A fitted model's guesses for real and hypothetical materials (not calculations)

GaZrV2O6 [R3] | ML-r2SCAN+U | Poisson coefficient: 0.344